Estimates, from a fitted model

ML-estimated band gap [electron volts]
CaTi2MnO6 = 1.98
BaAg2SnSeS3 = 1.70
BiZn2O2(AsO4) = 3.04
KH3Se2O0.24S5.76 = 2.64
Co3BiSe4I = 0.90
CaBiS2Cl = 1.60
AsO2F = 4.76
AlSeF = 3.72
SnDy2Te4 (space group R-3m, No. 166) = 0.55
LuFeS3 = 0.79
TlCuHf0.7Zr0.3Te3 = 0.40
LaV0.05Co0.95Se3 = 0.39
EuZnPO = 1.20
Al0.13Ga0.87AsO4 = 5.30
CeTl2P1.8As0.2S7 = 2.28
Eu(AlSe2)2 = 2.78